Rough figures, taken from calculations and perturbed at random

formula  symmetry  case  method  remark  result
diamond-cubic germanium  -  B hopping between interstitial positions, q=+1  approximate hybrid DFT (HSE06)  -  3D migration barrier 0.17 eV
zinc blende indium monophosphide  -  Ta hopping between interstitial positions, q=+4, unpaired electrons: 1  approximate hybrid DFT (HSE06)  -  3D migration barrier 1.9 eV
wurtzite gallium mononitride  -  Cr hopping between interstitial positions, q=+3, unpaired electrons: 3  approximate DFT (r2SCAN)  -  2D migration barrier in the (0 0 1) plane 2.4 eV
bcc wolfram  -  vacancy-mediated vanadium diffusion on the W sublattice  approximate DFT (r2SCAN)  -  3D migration barrier 1.73 eV
Si  Fd-3m  Li migration by the interstitial mechanism, diamond-cubic, charge +1  approximate hybrid DFT (HSE06)  -  3D migration barrier 0.75 eV
ZrSiO4  I41/amd  Br migration by the interstitial mechanism, zircon-type, charge +1  approximate DFT (r2SCAN)  -  migration barrier along [0 0 1] 0.56 eV
SnO2  P42/mnm  Zn migration by the interstitial mechanism, rutile, charge +2  approximate DFT (r2SCAN)  The lowest form's or the saddle's largest moves, in the smaller cell and then in HSE06, add up to over 0.8 Å, so HSE06's value is less sure  migration barrier along [0 0 1] 0.12 eV
zinc blende ZnS  -  migration of the Be_Zn–V_Zn pair, q=-2  approximate DFT (r2SCAN)  -  3D migration barrier 0.62 eV